ML-r2SCAN+rVV10 with HSE06 band edges gives P63/mmc Be(0001) on Immm CsO(011) (remark: this method failed a lab check) a barrier height ΦBn of 2.5 eV. ML-r2SCAN+rVV10 with HSE06 band edges predicts that a fcc Th (110)/cubic SrS (100) stack (remark: this method failed a lab check) has a barrier height ΦBn of 0.2 eV.